Ti3Al4O12 [P1, #1] | ML-HSE06 | estimated minimum direct band gap 4.51 eV
NiCd4Ge2Te7 [C2, #5] | ML-HSE06 | estimated minimum direct band gap 1.25 eV
Mo2Bi3O10 [P42nm, #102] | ML-r²SCAN+U | estimated minimum direct band gap 1.17 eV
C30H28N4 [P-1, #2] | ML-r2SCAN | estimated minimum direct band gap 2.81 eV
K2CuSb2AuSe3S2 [C2/c, #15] | ML-r²SCAN+rVV10 | estimated minimum direct band gap 1.09 eV
FeMgSe2 [R3m, #160] | ML-HSEsol | estimated minimum direct band gap 2.50 eV
CsAsS3 [P21, #4] | ML-HSE06 | estimated minimum direct band gap 2.79 eV
BaLiNaCl4 [P21/m, #11] | ML-HSE06 | estimated minimum direct band gap 6.43 eV
TaIrO3F3 [Pnma, #62] | ML-r2SCAN | estimated minimum direct band gap 0.43 eV
SrPaVO5 [C2/c] | ML-HSE06 | estimated minimum direct band gap 2.55 eV
TbKO2 [R-3m, #166] | ML-r2SCAN (remark: 4f levels left out) | estimated minimum direct band gap 4.67 eV
Sn2Cd4Te3I6 [P-3m1, #164] | ML-r²SCAN+rVV10 | estimated minimum direct band gap 1.33 eV
UAlAcO6 [P312, #149] | ML-r2SCAN | estimated minimum direct band gap 2.26 eV
C10H9ClN4OS [P-1, #2] | ML-HSE06 | estimated minimum direct band gap 3.58 eV
SrAl2O4 [Pnma] | ML-r2SCAN | estimated minimum direct band gap 4.97 eV
TlCrZrS4 [Pm] | ML-HSE06 | estimated minimum direct band gap 1.79 eV
CeSc2Tl2S6 [C2/m, #12] | ML-HSE06 | estimated minimum direct band gap 1.88 eV
ZrY2La2Si2O12 [P-1, #2] | ML-r2SCAN | estimated minimum direct band gap 4.96 eV
CeNa3I6 [C2, #5] | ML-HSE06 | estimated minimum direct band gap 4.01 eV
NaSiSeS [P-1] | ML-HSE06 | estimated minimum direct band gap 3.20 eV
ScAuBaSe3 [P21/m, #11] | ML-HSE06 | estimated minimum direct band gap 0.80 eV
HgK2I4 [I-42m, #121] | ML-HSE06 | estimated minimum direct band gap 2.94 eV
O2N2 [P21/c] | ML-HSE06 | estimated minimum direct band gap 4.41 eV
Sr4Mg(CN2)4F2 [P-1] | ML-HSE06 | estimated minimum direct band gap 5.08 eV